A machine-learned model estimated all of the following values to approximate the stated functional; they are not calculations or measurements. Some random noise has been added.

Here the neutral-pair binding energy (positive when the pair is more stable than its separate neutral parts) for the Sb-on-Ge substitution directly beside interstitial Pt in germanium is given by ML-estimated HSE06 as about 0.6 eV.
According to ML-estimated HSE06, the neutral-interstitial binding energy for silicon containing an interstitial F atom attached to the Ge3V complex equals about 2.6 eV.
This section concerns an interface holding 5.7e14 H atoms per square centimetre between Pd(001) and C-ended tungsten carbide-type WC(0001) (remark: not checked against measurements), whose impurity-modified work of separation in ML-estimated r2SCAN is 3.4 J/m².
We consider SiGe, ordered as zinc blende (the real alloy is random) containing a single C interstitial and Ga substituting for Ge as nearest neighbours, for which the ML-estimated HSE06 neutral-state binding energy is about 1.80 eV.
For the TiN(001)/polar orthorhombic hafnia-type ZrO2(210) interface with a sheet density of 7.8e14 Ti atoms per cm² (remark: this method failed a lab check: a work of adhesion's change between two substrates), ML-estimated r2SCAN+rVV10 gives the relaxed work of separation (impurity left on the energetically preferred surface) as about 3.4 J/m².
This section concerns ε-TaN-type TaN(10-11) coated with Y(0001), with H at a coverage of 0.42 ML at the boundary (remark: not checked against measurements), whose relaxed separation work (lower of the values for leaving the impurity on the film or on the substrate) in ML-estimated r2SCAN is 2.7 J/m².
Going by ML-estimated r2SCAN, the segregation energy (final minus initial energy as the dopant leaves the semiconductor interior for the best interface site) for Sn substituting for Si at the boundary between Si(001) and a film of amorphous Ho2Si2O7 (remark: an idealized interface; a learned potential made the glass) should be -0.2 eV.
If you need the bulk-to-interface segregation energy for an interface between YSb and Si(001) containing the Sb_Si substitutional defect (remark: an idealized interface), ML-estimated r2SCAN gives about -1.5 eV.
The value we adopt for the ML-estimated HSE06 neutral complex binding energy of the Li_i defect next to Cr at an interstitial site in GaAs is about 0.9 eV.
The short answer is that the ML-estimated r2SCAN segregation energy (dopant energy at the best interface site minus that inside the semiconductor) for a substitutional P atom at the interface between CaGe and Ge(001) (remark: an idealized interface) is about -1.3 eV.
Evaluating the complex binding energy (sum of the two neutral formation energies minus that of the neutral pair) for Y occupying one Si site as a nearest neighbour of substitutional Te in silicon with ML-estimated HSE06 gives 2.7 eV.
The ML-estimated r2SCAN functional places the dopant segregation energy for the Te_Si substitutional defect where NbB meets Si(111) (remark: an idealized interface) at about -1.5 eV.
